{"formula": "tetragonal SrWO4 (001) grown on tetragonal HfO2 (100), fit 2", "xc": "ML-r2SCAN+rVV10", "interfacial dipole shift [eV]": 0.05}